* Ga4Zr8CS3 [P-3m1, #164]: ML-r²SCAN G 68 GPa